Estimated by a model fitted to DFT

crystal, symmetry, system, method, remark, result
magnesium monoxide, -, Ga_Mg-Nb_Mg, ML-predicted HSE06, shallow levels aren't counted, (+3/+4) charge transition level above the VBM 2.17 eV
indium monophosphide, -, Mo_In-P_In, ML-predicted HSE06, shallow levels aren't counted, (0/+1) charge transition level above the VBM 1.16 eV
alpha-Al2O3, R-3c, In on Al's site next to interstitial C, ML-HSE06, shallow levels aren't counted, (−1/0) charge transition level above the VBM 5.04 eV
bixbyite yttrium sesquioxide, -, S_O-O_i, ML-predicted HSE06, shallow levels aren't counted, (+2/+4) charge transition level above the VBM 0.6 eV
gallium mononitride, -, C_N-F_i, ML-predicted HSE06, shallow levels aren't counted, (−1/0) charge transition level above the VBM 1.82 eV
aluminium nitride, -, zinc on the aluminum site next to a vanadium interstitial, ML-HSE06, shallow levels aren't counted, (0/+1) charge transition level above the VBM 3.36 eV
low quartz (silicon(IV) oxide), -, Be_Si-Lu_Si, estimated HSE06, shallow levels aren't counted, (−3/−2) charge transition level above the VBM 4.98 eV
HfZrO4, Pc, "vacancy of Zr next to a vacancy of Zr, an ordered alloy", surrogate HSE06, shallow levels aren't counted, (−2/−1) charge transition level above the VBM 1.57 eV
gallium monophosphide, -, Cu_Ga-Te_P, estimated HSE06, shallow levels aren't counted, (−1/0) charge transition level above the VBM 0.41 eV
beta-trisilicon tetranitride, "P63/m, No. 176", Sn_Si-Zn_Si, ML-HSE06, shallow levels aren't counted, (−2/−1) charge transition level above the VBM 1.6 eV
bixbyite diindium trioxide, "Ia-3, No. 206", Re_In-Fe_i, estimated HSE06, shallow levels aren't counted, (+4/+5) charge transition level above the VBM 0.95 eV
zinc-blende boron nitride, -, Cd_B-V_N, estimated HSE06, shallow levels aren't counted, (−1/0) charge transition level above the VBM 4.8 eV